Formula & Method & Specific mass [g/cm³] \\
\hline
non-crystalline Si$_{0.83}$La$_{0.17}$O$_{x}$N$_{y}$ (N/(N+O) = 0.29) & an ML model of a learned potential & 3.3 \\